Machine-learning estimates, not calculations

ML-predicted HSE06 predicts that Sn migration by the interstitial mechanism in MgO (space group Fm-3m) (rock-salt, charge 0) has a long-range migration barrier of 0.61 eV.
ML-predicted r2SCAN predicts that interstitially diffusing Pd carrying total charge +1 in zinc-blende GaAs has a migration barrier of 0.3 eV.
ML-estimated r2SCAN predicts that substitutional Be on the Co sublattice diffusing with a Co vacancy in hcp Co has a hopping barrier for long-range diffusion of 0.66 eV.
ML-estimated r2SCAN gives Ti(i) [+4] in ZnO (wurtzite) a migration enthalpy of 1.47 eV.
estimated r2SCAN gives vacancy-mediated P_O (V_O partner) carrying total charge +1 in Ga2O3 (β-phase) a diffusion barrier of 2.49 eV.
ML-HSE06 gives interstitial Ta atoms in charge state +3 in HfSiO4 (zircon-type) a migration energy of 0.72 eV.
ML-estimated r2SCAN gives interstitially diffusing W with charge 0 in Al2O3 (corundum) an energy barrier for diffusion (excluding formation) of 2.63 eV.
estimated r2SCAN gives vacancy-mediated Mo_Si (V_Si partner) in CoSi2 (space group Fm-3m) (fluorite-type) a migration energy of 2.02 eV.
surrogate HSE06 predicts that mobile interstitial N in charge state +1 in quartz-type GeO2 has an energy barrier for diffusion (excluding formation) of 1.68 eV.
surrogate HSE06 gives N hopping via vacancies in AlAs (space group F-43m) (zinc-blende, on As's site, paired with a vacancy of As, charge +1) a rate-limiting migration barrier of 2.72 eV.
ML-r2SCAN predicts that interstitial Ta diffusion in InGaZnO4 (space group P2/m) (ordered crystalline, charge +3) has a migration barrier of 1.14 eV.
ML-estimated HSE06 predicts that Zr atom at an interstitial site with charge +4 in Y3Al5O12 (space group Ia-3d) (garnet) has a migration enthalpy of 1.73 eV.
ML-predicted r2SCAN predicts that K migration by the interstitial mechanism in Cu2O (space group Pn-3m) (cuprite, charge +1) has a migration enthalpy of 0.24 eV.
estimated HSE06 gives the Ag interstitial in the +1 charge state in GaN (space group P63mc) (wurtzite) a migration enthalpy of 0.83 eV.
ML-estimated r2SCAN predicts that the -2 state of Ta on Y moving with a neighbouring V_Y in YOF (space group R-3m) (rhombohedral) has a migration barrier of 3.28 eV.
ML-r2SCAN predicts that the 0 state of Hf on interstitial sites in SnO (tetragonal) has a long-range migration barrier of 1.24 eV.